ML estimates for materials that may not exist

With ML-r2SCAN+rVV10, we obtain for Fr8KAg3Sb4F24 (P-1) an electron effective mass for density of states calculations of 2.19 m0. With ML-r2SCAN, we obtain for Ba3TaN3Br2 (P63cm) an electron effective mass for density of states calculations of 1.50 m0.